## cubic GaAs(110) covered by cubic ZnS(100)
ML-r2SCAN+rVV10 with HSE06 band edges results
valence-band offset (ZnS minus GaAs): -1.38 eV

## 6H SiC(0001)B covered by cubic AlAs(110)
ML-r2SCAN+rVV10 with HSE06 band edges results
valence-band offset (AlAs minus SiC): 0.68 eV

## orthorhombic Bi₂TeO₆(010) covered by cubic Cs₂ZrCl₆(100)
ML-r2SCAN+rVV10 with HSE06 band edges results
valence-band offset (Cs₂ZrCl₆ minus Bi₂TeO₆): -0.18 eV

## tetragonal BaSrTi₂O₆(110) [perovskite (100)] covered by tetragonal PdSe(001)
ML-r2SCAN+rVV10 with HSE06 band edges results
valence-band offset (PdSe minus BaSrTi₂O₆): 1.63 eV

## tetragonal WO₃(001) covered by cubic CaO(100)
ML-r2SCAN+rVV10 with HSE06 band edges results
valence-band offset (CaO minus WO₃): 1.51 eV

## orthorhombic KAs(010) covered by tetragonal Ba₄As₂O(110)
ML-r2SCAN+rVV10 with HSE06 band edges results
valence-band offset (Ba₄As₂O minus KAs): -0.05 eV

## P4/mbm KAlF4(001) on P63/mmc SrIn2P2(0001)
ML-r2SCAN+rVV10 with HSE06 band edges results
valence-band offset (KAlF₄ minus SrIn₂P₂): -4.27 eV

## orthorhombic LaFeO₃(100) covered by orthorhombic InBr(010)
ML-r2SCAN+rVV10 with HSE06 band edges results
valence-band offset (InBr minus LaFeO₃): 2.22 eV

## R-3m RbLuSe2(0001) on Fm-3m LiF(100)
ML-r2SCAN+rVV10 with HSE06 band edges results
valence-band offset (RbLuSe₂ minus LiF): 7.04 eV

## P42/ncm AuBr(001) on Fm-3m NdN(100)
ML-r2SCAN+rVV10 with HSE06 band edges results
remark: 4f levels left out
valence-band offset (AuBr minus NdN): -1.36 eV

## P-4m2 HgCdTe2(100) [zincblende (110)] on Fm-3m PbF2(111)
ML-r2SCAN+rVV10 with HSE06 band edges results
valence-band offset (HgCdTe₂ minus PbF₂): 2.87 eV

## cubic AlP(110) covered by hexagonal BeO(10-10)
ML-r2SCAN+rVV10 with HSE06 band edges results
valence-band offset (BeO minus AlP): -3.32 eV